Estimated by a model fitted to DFT

| compound | functional | remark | work of separation [J/m²] |
|---|---|---|---|
| TiAlN<sub>2</sub> (001) [rock salt (100)] deposited on rhombohedral InSe (0001) | estimated r2SCAN+rVV10 | this method failed a lab check: work of separation | 0.83 |
| Pd<sub>3</sub>P<sub>2</sub>S<sub>8</sub> (0001) deposited on SrF<sub>2</sub> (111) | estimated r2SCAN+rVV10 | - | 0.11 |
| GaP (110) deposited on Ca<sub>3</sub>GeO (121) | estimated r2SCAN+rVV10 | - | 1.18 |
| Mg (10-10) deposited on Ag (110) | estimated r2SCAN+rVV10 | - | 1.78 |
| Ta<sub>2</sub>B (001) deposited on SnF<sub>4</sub> (001) | estimated r2SCAN+rVV10 | this method failed a lab check: work of separation | 3.25 |
| AlB<sub>2</sub> (10-12) deposited on GdVO<sub>4</sub> (110) | estimated r2SCAN+rVV10 | this method failed a lab check: work of separation | 1.27 |
| Ti<sub>4</sub>O<sub>5</sub> (101) deposited on CaZnF<sub>4</sub> (112) | estimated r2SCAN+rVV10 | this method failed a lab check: work of separation | 2.49 |
| ZrGe<sub>2</sub> (021) deposited on TiAl (001) | estimated r2SCAN+rVV10 | - | 3.64 |
| Ta<sub>2</sub>AlC (0001) deposited on CaSc<sub>2</sub>O<sub>4</sub> (100) | estimated r2SCAN+rVV10 | this method failed a lab check: work of separation | 1.18 |
| CrO<sub>2</sub> (110) deposited on BeTe (110) | estimated r2SCAN+rVV10 | this method failed a lab check: work of separation | 0.96 |
| HfIr<sub>3</sub> (110) deposited on Mg (0001) | estimated r2SCAN+rVV10 | - | 3.81 |
| Mo<sub>3</sub>Ga (110) deposited on YZn (100) | estimated r2SCAN+rVV10 | - | 3.84 |